# Properties predicted by machine learning for possibly hypothetical materials (not first-principles results)

[an ML model of a learned potential] a-Si0.49Al0.44Sr0.07O0.89N0.55: density = 2.96 g/cm³
[an ML model of a learned potential] a-Si0.53La0.32Ta0.15O1.62N0.2: density = 4.71 g/cm³
[an ML model of a learned potential] a-Si0.85Sc0.15O1.31N0.41: density = 2.63 g/cm³
[an ML model of a learned potential] amorphous Si73Ta17Al10 oxynitride with 20% N: density = 3.40 g/cm³